A machine-learned model estimated all of the following values to approximate the stated functional; they are not calculations or measurements. Some random noise has been added.

ML-r2SCAN segregation energy per atom (most stable interface position minus a position inside the semiconductor) for the Nb interstitial where CaAl2 (relaxed from COD 1010450) meets Si(001) (remark: an idealized interface): -1.3 eV.
Within ML-r2SCAN+rVV10, the work of separation after relaxation for Bi(0001) bonded to W-ended tungsten carbide-type WC(0001) with C at 13.7 atoms per nm² in between (remark: this method has passed no lab check, and failed one on pairs that react) comes to about 0.64 J/m².
[ML-r2SCAN+rVV10] The interfacial work of separation for the Sn(100)/B-ended aluminium diboride-type ScB2(11-21) junction incorporating 1.1e15 atoms/cm² of Ti (remark: this method has passed no lab check, and failed one on pairs that react) is 3.4 J/m2.
The entry for the Al_Si substitutional defect in the interfacial region of TaC/Si(110) (remark: an idealized interface) records the ML-r2SCAN solute segregation energy (energy with the dopant at its preferred interface site less that with it in the semiconductor) as -1.43 eV.
What does ML-HSE06 give for the association energy (energy released on pairing, with all species neutral) of one Cr atom in place of a host Al atom adjacent to an extra vanadium atom between lattice sites in wurtzite AlN? 2.1 eV.
Checked the ML-r2SCAN best-site segregation energy (interface minus semiconductor interior) for the Ga_Si substitutional defect located at the SiGe(110)/Tl (hcp) boundary (remark: an idealized interface) and got about -0.6 eV.
With the ML-HSE06 functional, the neutral-pair binding energy for a defect pair in cubic BN with Sb at a site normally held by N next to W occupying one B site works out to 0.3 eV.
The short answer is that the ML-r2SCAN film-substrate work of separation (including relaxation, with the impurity remaining on the surface where it is more stable) for the Al(111)/VB(101) (CrB structure) interface with H at a dose of 4.4e14 cm^-2 (remark: not checked against measurements) is 2.0 J/m².
At the ML-HSE06 level, the cluster binding energy (isolated neutral vacancy and dopants minus the neutral cluster) for the CAs3V cluster in Si is about 6.2 eV.
The value we adopt for the ML-HSE06 pair binding energy (energy of the isolated neutral defects minus that of the neutral pair) of one W atom in place of a host In atom adjacent to a single Mn interstitial in In2O3 (Ia-3) is 0.1 eV.
Result for substitutional Ca on the Si site immediately neighbouring the P_O substitutional defect in Si2N2O (Cmc21), ML-HSE06 level, binding energy (cost of moving the two defects far apart, all species neutral): about 2.1 eV.
As for Ru(0001) on MoO2(-101) (tugarinovite structure) with Zr at a dose of 9.9e14 cm^-2 between them (remark: not checked against measurements), the work of separation (relaxed, with the impurity staying on whichever surface gives the lower energy) with ML-r2SCAN comes out at 2.95 J/m2.
For an interface between Pt3Si (cementite type) and Ge(001) containing an extra O atom between lattice sites (remark: an idealized interface), we find the ML-r2SCAN segregation energy per atom (most stable interface position minus a position inside the semiconductor) to be -1.85 eV.
For reference, the ML-HSE06 pair binding energy (neutral charge states, negative if unbound) for α-Al2O3 with a single Co atom replacing Al sitting right next to the Ti_i defect is 3.51 eV.
Method: ML-r2SCAN+rVV10; property: work of separation (relaxed, with the impurity staying on whichever surface gives the lower energy); structure: TiN(001) bonded to C49-type TiSi2(111) with 10.2 atoms of P per square nanometre in between (remark: this method has passed no lab check, and failed one on pairs that react); value: 1.2 J/m².
Method: ML-HSE06; property: defect binding energy (pair and separate parts all uncharged, positive means bound); structure: a complex of Cr at an interstitial site and Sr substituting for Ga at nearest-neighbour separation in InGaAs2 (P-4m2); value: 1.6 eV.
The ML-HSE06 interstitial detachment energy (cost of moving the added interstitial far from the cluster, all species neutral) for the complex formed when one Mo atom in an interstitial position joins the Ga2V cluster in silicon is about 2.44 eV.
